# A fitted model's guesses (not simulated directly)

cubic SrN2O6(110) on cubic aluminum phosphide (110) by ML-r2SCAN+rVV10 with HSE06 band edges → VBO (SrN2O6 − AlP) -4.16 eV